Machine-learning estimates, not calculations

{"formula": "Ag(001) coating on La2SiO5(−101) (X1 oxyorthosilicate structure)", "xc": "ML-predicted r2SCAN+rVV10", "remark": "this method failed a lab check: a work of adhesion's change between two substrates", "work of separation (WoS) [J m-2]": 0.71}
{"formula": "rhombohedral Bi4Te3(10-11) on a tetragonal XeF2(101) substrate", "xc": "ML-predicted r2SCAN+rVV10", "work of interfacial separation [J m-2]": 0.91}
{"formula": "1T-PtTe2(0001) on a cubic Co2MnGa(111) substrate", "xc": "ML-predicted r2SCAN+rVV10", "work of interfacial separation [J m-2]": 2.35}
{"formula": "cubic HfW2(100) on a tetragonal BaSrTi2O6(100) [perovskite (110)] substrate", "xc": "ML-predicted r2SCAN+rVV10", "remark": "this method failed a lab check: work of separation", "work of interfacial separation [J m-2]": 2.42}
{"formula": "P63/mmc Be(0001) on R-3m Ba3As2O8(0001)", "xc": "ML-predicted r2SCAN+rVV10", "remark": "this method failed a lab check: work of separation", "work of interfacial separation [J m-2]": 0.39}
{"formula": "cubic TiRu(100) on a tetragonal ZnSiAs2(100) substrate", "xc": "ML-predicted r2SCAN+rVV10", "remark": "this method failed a lab check: work of separation", "work of interfacial separation [J m-2]": 2.93}
{"formula": "trigonal La2O2S(0001) on an orthorhombic Al4CO4(110) substrate", "xc": "ML-predicted r2SCAN+rVV10", "work of interfacial separation [J m-2]": 1.17}
{"formula": "cubic SiC2N4(111) on a hexagonal BeO(0001)A substrate", "xc": "ML-predicted r2SCAN+rVV10", "work of interfacial separation [J m-2]": 1.23}
{"formula": "I4/mmm In(101) on P63/mmc Mg(10-11)", "xc": "ML-predicted r2SCAN+rVV10", "work of interfacial separation [J m-2]": 1.35}
{"formula": "cubic LuRh2(110) on a rhombohedral Ca2PI(0001) substrate", "xc": "ML-predicted r2SCAN+rVV10", "remark": "this method failed a lab check: work of separation", "work of interfacial separation [J m-2]": 0.74}
{"formula": "Cmcm ZrSi(010) on R-3m TlBiS2(10-14)", "xc": "ML-predicted r2SCAN+rVV10", "remark": "this method failed a lab check: work of separation", "work of interfacial separation [J m-2]": 1.02}
{"formula": "tetragonal V3B2(201) on a hexagonal Ta3AlC2(0001) substrate", "xc": "ML-predicted r2SCAN+rVV10", "work of interfacial separation [J m-2]": 5.59}
{"formula": "cubic AuZn(110) on a rhombohedral AlF3(01-12) substrate", "xc": "ML-predicted r2SCAN+rVV10", "remark": "this method failed a lab check: work of separation", "work of interfacial separation [J m-2]": 0.37}
{"formula": "Mg(0001) coating on MoN-terminated MoN(11−20) (δ-MoN structure)", "xc": "ML-predicted r2SCAN+rVV10", "remark": "this method has passed no lab check, and failed one on pairs that react", "work of separation (WoS) [J m-2]": 2.35}
{"formula": "MoSi2-type TaNi2(110) on a cubic MgSe(100) substrate", "xc": "ML-predicted r2SCAN+rVV10", "remark": "this method failed a lab check: work of separation", "work of interfacial separation [J m-2]": 1.69}
{"formula": "hexagonal MoN(11-20) on a fcc Al(110) substrate", "xc": "ML-predicted r2SCAN+rVV10", "work of interfacial separation [J m-2]": 3.28}
{"formula": "P31c Ge3N4(10-10) on Pnma LaRhO3(001)", "xc": "ML-predicted r2SCAN+rVV10", "work of interfacial separation [J m-2]": 2.22}
{"formula": "tetragonal TiAl(101) on a cubic GaP(110) substrate", "xc": "ML-predicted r2SCAN+rVV10", "remark": "this method failed a lab check: work of separation", "work of interfacial separation [J m-2]": 2.06}
{"formula": "cubic ZrMo2(111) on a hexagonal BeO(0001)A substrate", "xc": "ML-predicted r2SCAN+rVV10", "remark": "this method failed a lab check: work of separation", "work of interfacial separation [J m-2]": 2.91}
{"formula": "bcc Nb(110) on a monoclinic Ni3Sn4(001) substrate", "xc": "ML-predicted r2SCAN+rVV10", "work of interfacial separation [J m-2]": 3.25}
{"formula": "P42/mnm MoO2(100) on P4/mmm PdHg(110)", "xc": "ML-predicted r2SCAN+rVV10", "work of interfacial separation [J m-2]": 0.83}
{"formula": "Pm-3n Mo3Si(100) on P-421c Pd4Se(100)", "xc": "ML-predicted r2SCAN+rVV10", "work of interfacial separation [J m-2]": 4.53}
{"formula": "P3121 AlAsO4(0001) on Cmcm Ca3VN3(010)", "xc": "ML-predicted r2SCAN+rVV10", "work of interfacial separation [J m-2]": 1.87}
{"formula": "I4/mcm Ta2Ni(101) on P42/mnm RuO2(110)", "xc": "ML-predicted r2SCAN+rVV10", "work of interfacial separation [J m-2]": 4.95}
{"formula": "tetragonal Sn(101) on a fluorite-type RaF2(111) substrate", "xc": "ML-predicted r2SCAN+rVV10", "remark": "this method failed a lab check: work of separation", "work of interfacial separation [J m-2]": 0.66}
{"formula": "Hf(0001) coating on MoN(0001) (δ-MoN structure)", "xc": "ML-predicted r2SCAN+rVV10", "remark": "this method has passed no lab check, and failed one on pairs that react", "work of separation (WoS) [J m-2]": 5.37}
{"formula": "Ce(001) coating on CaF2(110) (fluorite structure)", "xc": "ML-predicted r2SCAN+rVV10", "remark": "this method failed a lab check: a work of adhesion's change between two substrates", "work of separation (WoS) [J m-2]": 0.81}
{"formula": "tetragonal Tb2O2Te(103) on a rock-salt KH(110) substrate", "xc": "ML-predicted r2SCAN+rVV10", "work of interfacial separation [J m-2]": 0.64}
{"formula": "Pd(001) coating on GaN(10−10) (wurtzite structure)", "xc": "ML-predicted r2SCAN+rVV10", "remark": "this method failed its lab check", "work of separation (WoS) [J m-2]": 2.6}
{"formula": "cubic AuZn(110) on an orthorhombic YGe3(010) substrate", "xc": "ML-predicted r2SCAN+rVV10", "work of interfacial separation [J m-2]": 2.38}
{"formula": "cubic antiperovskite Ca3PN(110) on a cubic BP(100) substrate", "xc": "ML-predicted r2SCAN+rVV10", "work of interfacial separation [J m-2]": 1.34}
{"formula": "AgMg(110) coating on ReB2(10−10) (rhenium diboride structure)", "xc": "ML-predicted r2SCAN+rVV10", "remark": "this method has passed no lab check, and failed one on pairs that react", "work of separation (WoS) [J m-2]": 3.04}